Q: What does ML-r²SCAN give for Sr₈Ga₃Si₉Rh₄ in P4/nmm?
A: The equivalent Debye temperature for the first phonon frequency moment is 331 K.